None of the values below was calculated or measured; each is a machine-learned estimate of what the named method would yield. Some random noise has been added.

Based on ML-estimated HSE06, the binding energy (neutral pair relative to its separate neutral parts, positive if bound) for the nearest-neighbour pair of substitutional Br on the O site and Co occupying one Hf site in monoclinic HfO2 is estimated at 6.0 eV.
For reference, the ML-estimated r2SCAN work of separation for Fe(110)/La-ended X1 oxyorthosilicate-type La2SiO5(010) with 6.5 atoms of H per square nanometre between film and substrate (remark: not checked against measurements) is 1.1 J/m2.
ML-estimated r2SCAN+rVV10 separation energy per unit area (after relaxation, impurity kept on the side that minimizes the energy) for the Ir(111)/fluorite-type SrF2(110) junction incorporating C at a coverage of 1/3 ML (remark: this method failed a lab check: a work of adhesion's change between two substrates): about 0.3 J/m2.
With ML-estimated HSE06, the association energy (energy released on pairing, with all species neutral) for the C_i defect next to the Co interstitial in zinc-blende BAs is about 1.9 eV.
Applied to N at a site normally held by Si at the interface of Si(001) with an overlayer of amorphous Y0.6B0.4O1.5 (remark: an idealized interface; a learned potential made the glass), ML-estimated r2SCAN gives the segregation energy (negative when the best interface site is more stable than a site inside the semiconductor) as -1.1 eV.
With the ML-estimated r2SCAN functional, the work of separation after relaxation for an overlayer of Co(0001) on rock salt-type LiF(001) with S at 4.8 atoms per nm² at the buried interface (remark: not checked against measurements) works out to 0.2 J/m².
Result for Sn(100) in contact with FeB-type HfSi(210) across an interface containing 3/4 ML of N (remark: not checked against measurements), ML-estimated r2SCAN level, relaxed adhesion energy (work per area to split the interface, minimized over which surface keeps the impurity): about 0.8 J/m2.
The segregation energy (dopant energy at the best interface site minus that inside the semiconductor) obtained with ML-estimated r2SCAN for the YGe/SiGe(110) interface with interstitial Co (remark: an idealized interface) is -1.8 eV.
Based on ML-estimated r2SCAN, the segregation energy per dopant atom for one Se atom in place of a host Si atom at the boundary between Si(001) and a film of amorphous Ta0.7Ga0.3O2.2 (remark: an idealized interface; a learned potential made the glass) is estimated at -0.9 eV.
Modelling a single Na atom replacing La next to C on the La sublattice in La2O3 with ML-estimated HSE06, one finds that the pair dissociation energy (energy needed to split the neutral pair into isolated neutral defects) is about 4.29 eV.
Within the ML-estimated r2SCAN approximation, the separation energy per unit area (after relaxation, impurity kept on the side that minimizes the energy) for Rh(111)/PtCoO2(01-12) (delafossite structure) with a sheet density of 7.2e14 Si atoms per cm² between film and substrate (remark: not checked against measurements) takes the value 2.3 J/m².
Here the interfacial dopant segregation energy for an interstitial Cr atom at the boundary between Si(001) and a film of Y2C (relaxed from COD 1531888) (remark: an idealized interface) is given by ML-estimated r2SCAN as -1.86 eV.
Density functional theory with ML-estimated r2SCAN puts the segregation energy per atom (most stable interface position minus a position inside the semiconductor) for substitutional Ga on the Si site sitting between the ScB2 film and the Si(001) surface (remark: an idealized interface) at about -1.19 eV.
ML-estimated r2SCAN best-site segregation energy for an interstitial Ni atom at the boundary between SiGe3(001) and a film of amorphous SiO2 (remark: an idealized interface; a learned potential made the glass): -0.3 eV.
